Machine-learning estimates, not calculations

surrogate HSE06 run on diamond, single Fe interstitial in the first coordination shell of interstitial K finished: binding energy for Fe_i(-1) + K_i(+1) + e⁻ → Fe_i–K_i(-1) = 2.37 eV
ML-predicted HSE06 run on α-quartz SiO2, C on O's site next to interstitial C finished: binding energy (positive if they attract) (C_O(0) + C_i(+1) → C_O–C_i(+1)) = 4.45 eV